Calculated results with some random noise added

Calculations on the Ge-on-Si substitution with C substituting for N as its nearest neighbour in beta-Si3N4 [P63/m] with approximate HSE06 yield a 0/-1 level, VBM-referenced of 1.66 eV.

With approximate HSE06, we obtain for the Cl_S-Cl_S pair in 2H-WS2 a 0/-1 thermodynamic level (from VBM) of 1.04 eV.

With approximate HSE06, we obtain for substitutional Ti on the Al sublattice paired with a Zr_Al substitution in wurtzite AlN a transition level for 0/-1 relative to the VBM of 4.76 eV.

Calculations on Ga on As's site in zinc-blende GaAs with approximate HSE06 yield an energy of the 0/-1 transition above the valence band top of 0.78 eV.

With approximate HSE06, we obtain for interstitial O next to interstitial O in polar orthorhombic HfO2 a transition level for 0/-2 relative to the VBM of 1.96 eV.

Calculations on an Y_Zr substitution beside W in place of one Hf atom in HfZrO4 [Pc] (an ordered alloy) with approximate HSE06 yield a (-1/-2) level measured from the valence band maximum of 5.32 eV.

Calculations on N at an O site beside N at an O site in wurtzite ZnO [P63mc] with approximate HSE06 (remark: the host may rearrange around N_O–N_O(+3)) yield a transition level above valence band (+3/+2) of 0.73 eV.

With approximate HSE06, we obtain for the Sr_La substitutional defect immediately neighbouring N at a site normally held by O in hexagonal La2O3 a position of the -1/-2 level above the VBM of 3.09 eV.

With approximate HSE06, we obtain for the Ta_Zr-H_i complex in monoclinic ZrO2 an energy of the +2/0 transition above the valence band top of 4.19 eV.

With approximate HSE06, we obtain for a nearest-neighbor pair of Zr substituting for Al and Ga substituting for Al in α-Al2O3 [R-3c] a ε(+1/-1) above the valence band maximum of 5.96 eV.

Calculations on As on B's site next to C on As's site in cubic BAs with approximate HSE06 (remark: As_B–C_As(0) can rearrange into a lower defect; As_B–C_As can rearrange into a lower defect) yield a 0/-1 ionization level above the VBM of 1.6 eV.

With approximate HSE06, we obtain for a single N atom replacing C immediately neighbouring O occupying one C site in 4H-SiC an energy of the +2/+1 transition above the valence band top of 1.64 eV.

With approximate HSE06, we obtain for Mg substituting for Ga and the C_O substitutional defect side by side in β-Ga2O3 a thermodynamic charge transition level (-1/-2) from the valence band of 4.26 eV.

Calculations on Sn on the C site next to interstitial C in diamond with approximate HSE06 (remark: Sn_C–C_i(0) may not be converged; Sn_C–C_i(-1) may not be converged) yield a (0/-1) level measured from the valence band maximum of 2.54 eV.

Calculations on the Bi_Si-P_Si pair in diamond cubic Si [Fd-3m] with approximate HSE06 yield an energy of the +1/0 transition above the valence band top of 0.26 eV.

With approximate HSE06, we obtain for silicon on the indium site paired with a missing phosphorus atom in zinc-blende InP (remark: at or just beyond a band edge in HSE06) a location of ε(0/-1) above the valence band edge of 1.11 eV.

Calculations on the first-neighbour pair formed by the Al-on-Si substitution and Zr on the Si sublattice in α-quartz SiO2 [P3221] with approximate HSE06 yield a ε(0/-1) − E_V of 1.72 eV.

Calculations on Si on Al's site next to Si on Al's site in zinc-blende AlAs with approximate HSE06 yield a +2/0 ionization level above the VBM of 2.24 eV.

Calculations on a nearest-neighbor pair of a V_P vacancy and Te on the P site in zinc-blende GaP with approximate HSE06 (remark: Te_P–v_P can rearrange into a lower defect) yield a +2/0 level, VBM-referenced of 0.84 eV.

With approximate HSE06, we obtain for P in place of one Ge atom in quartz-type GeO2 (remark: the host may rearrange around P_Ge(-1)) a ε(+1/-1) referenced to the valence band edge of 5.33 eV.

With approximate HSE06, we obtain for Al on the Sc site next to a Zr_Sc substitution in bixbyite Sc2O3 a E(0/-1) − E_VBM of 4.87 eV.

With approximate HSE06, we obtain for Zr on the Y site beside F on the O site in cubic Y2O3 [Ia-3] a +2/+1 charge-state transition energy above the VBM of 4.3 eV.

With approximate HSE06, we obtain for a S vacancy beside Se substituting for S in 2H-MoS2 [P63/mmc] (remark: Se_S–v_S(-1) has its parts in two layers; at or just beyond a band edge in HSE06) a E(-1/-2) − E_VBM of 1.45 eV.

With approximate HSE06, we obtain for C in place of one Ge atom next to a F_i interstitial in α-Ge a transition level above valence band (+1/-1) of 0.34 eV.